Surrogate-model predictions

[estimated r2SCAN+rVV10] GeO2(100) [P4_2/mnm] with a Mo3B2(201) [P4/mbm] overlayer (remark: this method failed a lab check: work of separation): work per unit area to separate the interface into two free surfaces = 1.66 J m-2
[estimated r2SCAN+rVV10] KN3(100) [I4/mcm] with a BaAg5(0001) [P6/mmm] overlayer (remark: this method failed a lab check: work of separation): work per unit area to separate the interface into two free surfaces = 0.61 J m-2
[estimated r2SCAN+rVV10] SrCO3(101) [Pnma] with a BaSnF6(10-10) [R-3] overlayer: work per unit area to separate the interface into two free surfaces = 0.39 J m-2
[estimated r2SCAN+rVV10] Ag(100) [Fm-3m] with a Nb3Si2(110) [P4/mbm] overlayer: work per unit area to separate the interface into two free surfaces = 2.69 J m-2
[estimated r2SCAN+rVV10] Ni(001)–B-ended TiB2(0001) interface (remark: this method has passed no lab check, and failed one on pairs that react): reversible work per unit area to separate the interface into two free surfaces = 5.67 J m-2
[estimated r2SCAN+rVV10] Nb5Te4(110) [I4/m] with a Li(100) [Im-3m] overlayer: work per unit area to separate the interface into two free surfaces = 1.1 J m-2
[estimated r2SCAN+rVV10] FePt(101) [P4/mmm] with a Pt2Si(101) [I4/mmm] overlayer: work per unit area to separate the interface into two free surfaces = 2.69 J m-2
[estimated r2SCAN+rVV10] AgAuF4(110) [I4/mcm] with a HfGeO4(112) [I4_1/a] overlayer: work per unit area to separate the interface into two free surfaces = 0.66 J m-2